Q: What does ML-r²SCAN+rVV10 with HSE06 band edges give for Cd(0001) on ZrO2-terminated cubic perovskite-structured BaZrO$_3$(001)?
A: The electron barrier is 1.56 eV.

Task: estimate the ML-r²SCAN+rVV10 with HSE06 band edges result for Ir(001) on rock salt-structured CaO(110).
Answer: electron barrier 2.49 eV

Task: estimate the ML-r²SCAN+rVV10 with HSE06 band edges result for Tl(0001) on wolframite-structured InTaO$_4$(−111).
Answer: electron barrier 1.86 eV

Task: estimate the ML-r²SCAN+rVV10 with HSE06 band edges result for Cu(001) on Sr-terminated orthorhombic perovskite-structured SrZrO$_3$(101).
Answer: electron barrier 1.77 eV

Q: What does ML-r²SCAN+rVV10 with HSE06 band edges give for Fe(110) on NaTaO3(120) (orthorhombic perovskite structure)?
A: The electron barrier is 0.13 eV.

Task: estimate the ML-r²SCAN+rVV10 with HSE06 band edges result for Pb(111) on Y2SiO5(−111) (X2 oxyorthosilicate structure).
Answer: electron barrier 2.93 eV

Task: estimate the ML-r²SCAN+rVV10 with HSE06 band edges result for Au(001) on lithium niobate-structured LiNbO$_3$(11−20).
Answer: electron barrier 1.15 eV

Task: estimate the ML-r²SCAN+rVV10 with HSE06 band edges result for Pt(111) on spinel-structured MgAl$_2$O$_4$(001).
Answer: electron barrier 4.16 eV

Q: What does ML-r²SCAN+rVV10 with HSE06 band edges give for Cu(111) on spinel-structured ZnAl$_2$O$_4$(001)?
A: The electron barrier is 2.64 eV.

Q: What does ML-r²SCAN+rVV10 with HSE06 band edges give for Sb(0001) on fluorite-structured PbF$_2$(110)?
A: The electron barrier is 2.80 eV.

Q: What does ML-r²SCAN+rVV10 with HSE06 band edges give for Cu3Au(111) on Y2O3(110) (bixbyite structure)?
A: The electron barrier is 2.62 eV.

Q: What does ML-r²SCAN+rVV10 with HSE06 band edges give for TiN(001) on HfO$_2$(001) (baddeleyite type)?
A: The electron barrier is 1.23 eV.

Task: estimate the ML-r²SCAN+rVV10 with HSE06 band edges result for Hf(0001) on sinoite-structured Si$_2$N$_2$O(110).
Answer: electron barrier 3.35 eV

Task: estimate the ML-r²SCAN+rVV10 with HSE06 band edges result for AgMg(110) on matlockite-structured LaOCl(001).
Answer: electron barrier 1.27 eV

Q: What does ML-r²SCAN+rVV10 with HSE06 band edges give for Re(0001) on Ta2O5(111) (B-type pentoxide structure)?
A: The electron barrier is 1.10 eV.

Task: estimate the ML-r²SCAN+rVV10 with HSE06 band edges result for Ba(110) on orthorhombic perovskite-structured CaTiO$_3$(100).
Answer: electron barrier -0.03 eV